This document contains no calculations or measurements, only machine-learned estimates of what each named method would give. Some random noise has been added.

Result for a film of Fe(110) on Al-ended LiAlO2(101) (γ-LiAlO2 structure) with Zr at a coverage of 0.14 ML at the interface (remark: not checked against measurements), ML-predicted r2SCAN level, relaxed adhesion energy (work per area to split the interface, minimized over which surface keeps the impurity): 1.85 J/m².
ML-predicted HSE06 | a single N3V defect in Ge after capturing one Na atom in an interstitial position (remark: all defects neutral) | interstitial trapping energy | 3.62 eV
According to ML-predicted HSE06, the neutral-pair binding energy for the Al interstitial in the first coordination shell of substitutional Co on the Ge site in SiGe equals 3.0 eV.
In the case of a single S atom replacing Si at an interface site in the Ta2AlC/Si(111) stack (remark: an idealized interface), the segregation energy (minimum dopant energy over interface sites minus its energy within the semiconductor) from ML-predicted r2SCAN is about -2.38 eV.
For a system consisting of Ba at a site normally held by Zn in the first coordination shell of one Sn atom in place of a host Zn atom in wurtzite ZnO, the ML-predicted HSE06 pair stabilization energy (energy saved by combining two neutral defects into a neutral complex) is 0.5 eV.
For a system consisting of a single O interstitial in the interfacial region of Sr (fcc)/Si(110) (remark: an idealized interface), the ML-predicted r2SCAN segregation energy per dopant atom is -2.5 eV.
This section concerns Cr on the Si sublattice with the Sr-on-Ge substitution as its nearest neighbour in SiGe, ordered as zinc blende (the real alloy is random), whose neutral complex binding energy in ML-predicted HSE06 is about 2.15 eV.
Modelling one Mo atom in place of a host Ge atom and vanadium on the Ge sublattice on neighbouring sites in germanium with ML-predicted HSE06, one finds that the defect-pair binding energy (all species neutral, positive for attraction) is 1.7 eV.
Our ML-predicted r2SCAN estimate of the bulk-to-interface segregation energy for the W interstitial placed at the Er2Pt-on-Si(001) interface (remark: an idealized interface) is -2.23 eV.
Using ML-predicted HSE06, we find that the pair binding energy (energy of the isolated neutral defects minus that of the neutral pair) for the nearest-neighbour configuration of one Mo atom in place of a host In atom and substitutional C on the O site in bixbyite In2O3 is 2.2 eV.
Note that the ML-predicted HSE06 defect-pair binding energy (all species neutral, positive for attraction) for Cr at an interstitial site taken up by the V_O defect in β-Ga2O3 is about 1.8 eV.
Method: ML-predicted r2SCAN; property: interfacial work of separation (both surfaces relaxed, impurity retained by the one that binds it more strongly); structure: Ir(001) on Pd2Si(10-11) (Fe2P structure) with 11.0 Cl atoms per square nanometre where the two meet (remark: not checked against measurements); value: about 0.6 J/m².
Estimated defect binding energy (pair and separate parts all uncharged, positive means bound) for the nearest-neighbour pair of one H atom adsorbed on the sheet and one Nb atom adsorbed on the sheet in monolayer MoSe2 (ML-predicted HSE06): about 1.11 eV.
Method: ML-predicted r2SCAN+rVV10; property: work of separation after relaxation; structure: the Sn(100)-on-β-YF3-type YF3(010) interface carrying Si at a dose of 9.0e14 cm^-2 (remark: this method failed a lab check: a work of adhesion's change between two substrates); value: 0.2 J/m².
The ML-predicted r2SCAN result for the segregation energy (dopant energy at the best interface site minus that inside the semiconductor) of Al occupying one Ge site in the interfacial region of Zr/Ge(111) (remark: an idealized interface) is about -0.6 eV.
Using ML-predicted HSE06, we find that the full dissociation energy (cost of separating the cluster into a vacancy and individual dopants, all neutral) for the Ge2PV complex in silicon is 2.77 eV.
When the Bi(0001)/B-type pentoxide-type Nb2O5(111) interface with C at an areal density of 12.9 nm^-2 (remark: not checked against measurements) is treated with ML-predicted r2SCAN, the relaxed work of adhesion is about 0.1 J/m².
